Neural-network predictions for materials that may not exist (not simulated directly):

formula & symmetry & system & method & defect formation energy [eV] \\
\hline
cubic GdSc$_7$O$_{12}$ & Im$\bar{3}$ & v$_\text{O}^{0}$, O-rich & ML-r2SCAN+U & 6.87 \\
orthorhombic KInMo$_2$O$_8$ & Pnma & v$_\text{O}^{0}$, O-rich & ML-r²SCAN & 4.47 \\